Neural-network predictions for possibly hypothetical materials:

ML-r2SCAN+rVV10 with HSE06 band edges run on Zr(0001) on top of As2O5(101) (remark: this method failed a lab check) finished: Schottky barrier height for electrons = 0.3 eV
ML-r2SCAN+rVV10 with HSE06 band edges run on Ag(111) on top of MgB9N(0001) (remark: this method failed a lab check) finished: Schottky barrier height for electrons = 1.3 eV
ML-r2SCAN+rVV10 with HSE06 band edges run on Ti(0001) on top of KInTe2(100) (remark: this method failed a lab check) finished: Schottky barrier height for electrons = 0.1 eV
ML-r2SCAN+rVV10 with HSE06 band edges run on MgB2(10-10) on top of ZnAl2O4(100) (remark: this method failed a lab check) finished: Schottky barrier height for electrons = 2.1 eV